# Learned estimates of DFT results for possibly hypothetical materials (not first-principles results)

Copper at the phosphorus position ($\mathrm{Cu_{P}}$) in MnPSeTe (space group P3$_1$12) was studied in ML-hybrid DFT (HSE06) (remark: further charges may be stable), where its (1+/0) donor level above the valence band equals 0.07 eV.